Machine-learning estimates, not calculations

## Hf3Si2(111) on top of Al(100)
surrogate r²SCAN+rVV10 results
work of interfacial separation: 3.16 J/m2

## P4/nmm BaZrN2(001) on R-3m KErS2(0001)
surrogate r²SCAN+rVV10 results
work of interfacial separation: 0.3 J/m2

## P4/mmm TaRu(101) on R-3m CuRhO2(10-14)
surrogate r²SCAN+rVV10 results
remark: this method failed a lab check: work of separation
work of interfacial separation: 4.33 J/m2

## Fd-3m LaPt2(110) on F-43m BAs(110)
surrogate r²SCAN+rVV10 results
remark: this method failed a lab check: work of separation
work of interfacial separation: 2.16 J/m2

## Fd-3m YPt2(111) on I4/mmm NbPd3(112)
surrogate r²SCAN+rVV10 results
work of interfacial separation: 3.81 J/m2

## Im-3m Nb(110) on Pm-3m KMgF3(100)
surrogate r²SCAN+rVV10 results
remark: this method failed a lab check: work of separation
work of interfacial separation: 0.8 J/m2

## Pm-3m ThRh3(110) on Fm-3m Al(111)
surrogate r²SCAN+rVV10 results
work of interfacial separation: 4.73 J/m2

## LaPb3(110) on top of Ga(111)
surrogate r²SCAN+rVV10 results
work of interfacial separation: 1.53 J/m2

## Li(100) on top of TiSb2(110)
surrogate r²SCAN+rVV10 results
work of interfacial separation: 1.68 J/m2

## Pm-3m VRh3(100) on P63/mmc Ti3AlC2(0001)
surrogate r²SCAN+rVV10 results
work of interfacial separation: 5.52 J/m2

## PtAl(110) on top of Rh(110)
surrogate r²SCAN+rVV10 results
work of interfacial separation: 4.75 J/m2

## AgMg(110) on CaTiO3(100) (orthorhombic perovskite structure)
surrogate r²SCAN+rVV10 results
remark: this method failed a lab check: a work of adhesion's change between two substrates
work of separation (WoS): 1.05 J/m2

## Ti4O5(101) on top of CaO(100)
surrogate r²SCAN+rVV10 results
remark: this method failed a lab check: work of separation
work of interfacial separation: 1.23 J/m2

## cubic NbN(100) on top of TiW(100) [bcc (100)]
surrogate r²SCAN+rVV10 results
work of interfacial separation: 5.45 J/m2

## RbHoS2(0001) on top of LuVO4(100)
surrogate r²SCAN+rVV10 results
work of interfacial separation: 0.26 J/m2

## NdSe(100) on top of cubic BN(110)
surrogate r²SCAN+rVV10 results
remark: this method failed a lab check: work of separation
work of interfacial separation: 1.05 J/m2